Learned estimates of DFT results for materials that may not exist (not simulated directly):

Task: estimate the ML-DFT (r2SCAN) result for the neutral Va<sub>O</sub> defect in Al<sub>5</sub>As<sub>3</sub>O<sub>3</sub> (space group Pmm2).
Answer: change of the net moment by a vacancy -0.004 μB

Task: estimate the ML-r2SCAN+rVV10 result for the neutral Va<sub>Te</sub> defect in LiSc<sub>2</sub>AgTe<sub>4</sub> (space group P2/m).
Answer: change of the net moment by a vacancy 0.001 μB

Q: What does ML-DFT (r2SCAN) give for the neutral Va<sub>Te</sub> defect in Pb<sub>7</sub>Nb<sub>6</sub>Te<sub>21</sub> (space group R-3)?
A: The change of the net moment by a vacancy is 0.004 μB.

Q: What does ML-DFT (r2SCAN) give for the neutral Va<sub>N</sub> defect in Ti<sub>3</sub>Zr<sub>2</sub>Mn<sub>3</sub>N<sub>8</sub> (space group Cmme)?
A: The change of the net moment by a vacancy is 0.038 μB.

Q: What does ML-DFT (r2SCAN) give for a neutral S vacancy in KIn5S7 (space group P21/m)?
A: The change of the net moment by a vacancy is -0.005 μB.

Task: estimate the ML-r2SCAN+rVV10 result for the neutral Va<sub>Te</sub> defect in HgZn<sub>3</sub>Te<sub>4</sub> (space group P-43m).
Answer: change of the net moment by a vacancy 0.000 μB

Task: estimate the ML-DFT (r2SCAN) result for the neutral Va<sub>Cu</sub> defect in Li<sub>4</sub>Cu<sub>2</sub>AsBi (space group P-1).
Answer: change of the net moment by a vacancy 0.017 μB

Q: What does ML-r2SCAN+rVV10 give for a neutral Cu vacancy in KCuHfTe2Se (space group Cmcm)?
A: The change of the net moment by a vacancy is -0.001 μB.

Q: What does ML-DFT (r2SCAN) give for a neutral Pd vacancy in Mo2NiPd8 (space group C2/m)?
A: The change of the net moment by a vacancy is 0.014 μB.

Q: What does ML-DFT (r2SCAN) give for the neutral Va<sub>Ni</sub> defect in Fe<sub>4</sub>Zr<sub>3</sub>Ni<sub>2</sub> (space group I4/mmm)?
A: The change of the net moment by a vacancy is -0.129 μB.

Task: estimate the ML-DFT (r2SCAN) result for a neutral N vacancy in Li3Hf2Zr10Cr3N16 (space group I-4m2).
Answer: change of the net moment by a vacancy 0.048 μB

Task: estimate the ML-DFT (r2SCAN) result for the neutral Va<sub>Ru</sub> defect in Y<sub>2</sub>RuAl (space group P4/mmm).
Answer: change of the net moment by a vacancy 0.000 μB

Task: estimate the ML-r2SCAN+rVV10 result for the neutral Va<sub>Ag</sub> defect in K<sub>4</sub>AgScTe (space group R3m).
Answer: change of the net moment by a vacancy 0.516 μB

Task: estimate the ML-DFT (r2SCAN) result for a neutral N vacancy in Cd2PaN3 (space group C2/c).
Answer: change of the net moment by a vacancy 0.125 μB

Task: estimate the ML-r2SCAN+rVV10 result for the neutral Va<sub>N</sub> defect in KBiN (space group Pccm).
Answer: change of the net moment by a vacancy 0.003 μB

Q: What does ML-DFT (r2SCAN) give for the neutral Va<sub>Zr</sub> defect in Zr<sub>6</sub>RuRh (space group I4/mmm)?
A: The change of the net moment by a vacancy is 0.005 μB.

Q: What does ML-DFT (r2SCAN) give for a neutral O vacancy in HgSiO (space group P21/m)?
A: The change of the net moment by a vacancy is -0.004 μB.

Task: estimate the ML-DFT (r2SCAN) result for the neutral Va<sub>Ga</sub> defect in Ga<sub>17</sub>O<sub>21</sub>N<sub>3</sub> (space group P1).
Answer: change of the net moment by a vacancy 0.941 μB

Task: estimate the ML-DFT (r2SCAN) result for the neutral Va<sub>N</sub> defect in Fe<sub>5</sub>N (space group Pbam).
Answer: change of the net moment by a vacancy 1.084 μB

Q: What does ML-DFT (r2SCAN) give for the neutral Va<sub>Nb</sub> defect in Be<sub>3</sub>Nb<sub>6</sub>V<sub>24</sub>InSn (space group P-42m)?
A: The change of the net moment by a vacancy is 0.019 μB.

Task: estimate the ML-DFT (r2SCAN) result for the neutral Va<sub>O</sub> defect in K<sub>4</sub>SnO<sub>4</sub> (space group P-1).
Answer: change of the net moment by a vacancy 0.003 μB

Q: What does ML-DFT (r2SCAN) give for the neutral Va<sub>Cd</sub> defect in Ag<sub>4</sub>Cd<sub>8</sub>Al<sub>3</sub>FeTe<sub>16</sub> (space group P-4m2)?
A: The change of the net moment by a vacancy is 0.003 μB.

Task: estimate the ML-DFT (r2SCAN) result for a neutral O vacancy in Ca2LaTaO6 (space group C2/m).
Answer: change of the net moment by a vacancy -0.001 μB

Task: estimate the ML-DFT (r2SCAN) result for the neutral Va<sub>Yb</sub> defect in YbNiRh<sub>2</sub> (space group P6<sub>3</sub>/mmc).
Answer: change of the net moment by a vacancy 0.368 μB